Surrogate-model predictions

{"formula": "bulk hexagonal BN", "case": "single C interstitial and an extra Na atom between lattice sites on neighbouring sites", "xc": "ML-HSE06", "remark": "shallow levels aren't counted", "transition level for +1/0 relative to the VBM [eV]": 2.49}
{"formula": "4H-SiC", "case": "nearest-neighbor pair of a S atom occupying a C site and Mg substituting for Si", "xc": "ML-HSE06", "defect-pair binding energy for Mg_Si(-1) + S_C(+2) → Mg_Si–S_C(+1) [eV]": 1.86}
{"formula": "wurtzite BeO", "case": "Nb_Be + V_Be complex carrying total charge -1", "xc": "ML-estimated r2SCAN", "activation energy for migration [eV]": 2.47}
{"formula": "c-Si", "case": "nearest-neighbor pair of a Li_i interstitial and an extra, interstitial Fe atom", "xc": "ML-HSE06", "fixed-charge binding energy (q = +1) [eV]": 0.17}
{"formula": "germanium", "case": "B_Ge substitutional defect paired with the F_i defect at nearest-neighbour distance", "xc": "estimated HSE06", "pair binding energy (B_Ge(-1) + F_i(-1) → B_Ge–F_i(-2)) [eV]": -0.2}
{"formula": "beta-Ga2O3", "sg": "C2/m", "case": "Si_Ga-Li_i pair", "xc": "ML-estimated HSE06", "binding energy, neutral complex from neutral partners [eV]": -0.36}
{"formula": "bixbyite In2O3", "case": "In vacancy and one O atom in an interstitial position on neighbouring sites", "xc": "ML-estimated HSE06", "binding energy (Fermi level at the conduction band's bottom) [eV]": 0.4}
{"formula": "rhombohedral LaAlO3", "sg": "R-3c", "case": "manganese substituting for aluminum beside a Cl_O substitution", "xc": "ML-estimated HSE06", "reaction energy gain for Cl_O(+1) + Mn_Al(+1) → Cl_O–Mn_Al(+2) [eV]": 0.19}
{"formula": "beta-Si3N4", "sg": "P63/m", "case": "nearest-neighbor pair of interstitial Mn and a Sc_Si substitution", "xc": "ML-estimated HSE06", "fixed-charge binding energy (q = +1) [eV]": 1.77}
{"formula": "polar orthorhombic HfO2", "case": "nearest-neighbor pair of Ca on the Hf site and an As_O substitution", "xc": "ML-HSE06", "binding energy with the Fermi level at mid-gap [eV]": -0.31}
{"formula": "molybdenite (MoS2)", "sg": "P63/mmc", "case": "Ti_Mo-Y_Mo complex", "xc": "surrogate HSE06", "remark": "shallow levels aren't counted", "transition level above valence band (-1/-2) [eV]": 0.56}
{"formula": "α-Al2O3", "sg": "R-3c", "case": "Fe_Al-Si_Al pair", "xc": "ML-predicted HSE06", "binding energy (attraction positive) for Fe_Al(-1) + Si_Al(-1) → Fe_Al–Si_Al(-2) [eV]": 0.58}
{"formula": "wurtzite AlN", "case": "N monovacancy adjacent to the Se-on-N substitution", "xc": "estimated HSE06", "binding energy (positive if they attract) (Se_N(0) + v_N(-2) → Se_N–v_N(-2)) [eV]": 1.98}
{"formula": "cubic Y2O3", "sg": "Ia-3", "case": "single As atom replacing Y immediately neighbouring the Si_Y substitutional defect", "xc": "estimated HSE06", "remark": "shallow levels aren't counted", "transition level above valence band (+1/-1) [eV]": 3.99}
{"formula": "monoclinic ZrO2", "case": "S at a site normally held by O as a nearest neighbour of a single Ga atom replacing Zr", "xc": "ML-estimated HSE06", "association energy for Ga_Zr(-1) + S_O(0) → Ga_Zr–S_O(-1) [eV]": 1.25}
{"formula": "zinc-blende GaAs", "case": "nearest-neighbor pair of substitutional W on the Ga sublattice and substitutional Cu on the Ga sublattice", "xc": "ML-predicted HSE06", "defect-pair binding energy for Cu_Ga(-1) + W_Ga(+2) → Cu_Ga–W_Ga(+1) [eV]": 1.22}
{"formula": "wurtzite GaN", "sg": "P63mc", "case": "C on Ga's site next to N on Ga's site", "xc": "ML-predicted HSE06", "reaction energy gain for C_Ga(+1) + N_Ga(+2) → C_Ga–N_Ga(+3) [eV]": 0.93}
{"formula": "TiSi2", "sg": "Fddd", "case": "Re hopping via vacancies, C54, on Si's site, paired with a vacancy of Si", "xc": "estimated r2SCAN", "rate-limiting migration barrier [eV]": 2.13}
{"formula": "zinc-blende ZnSe", "case": "interstitial Cr [+3]", "xc": "ML-predicted r2SCAN", "long-range migration barrier [eV]": 1.06}
{"formula": "2H-WS2", "sg": "P63/mmc", "case": "Zr substituting for W next to a vacancy left by a missing S atom", "xc": "surrogate HSE06", "remark": "shallow levels aren't counted", "ε(0/-1) above the valence band maximum [eV]": 0.12}
{"formula": "α-quartz SiO2", "case": "vacant O site next to interstitial Cu", "xc": "ML-predicted HSE06", "binding energy at E_F = mid-gap [eV]": 0.85}
{"formula": "rutile SnO2", "case": "complex of substitutional Be on the Sn sublattice and a Ga atom occupying a Sn site", "xc": "estimated HSE06", "remark": "shallow levels aren't counted", "energy of the 0/-1 transition above the valence band top [eV]": 1.13}
{"formula": "zinc-blende SiGe", "sg": "F-43m", "case": "nearest-neighbor pair of a Ge interstitial and O in place of one Si atom, an ordered alloy", "xc": "surrogate HSE06", "energy released by the reaction O_Si(0) + Ge_i(+2) → O_Si–Ge_i(+2) [eV]": 1.81}
{"formula": "hexagonal La2O3", "sg": "P-3m1", "case": "nearest-neighbour pair of Zn at a site normally held by La and Zn substituting for La", "xc": "surrogate HSE06", "remark": "shallow levels aren't counted", "transition level for 0/-2 relative to the VBM [eV]": 1.15}